Crystal & Symmetry & Functional & Result \\
\hline
BaAuFe$_{2}$Si & No. 107 & ML-DFT-r2SCAN & density 7.71 g/cm³ \\
Ag3Zn2NiF9 & P-3m1 & ML-r²SCAN+U & largest spin moment within a sphere 1.72 μB \\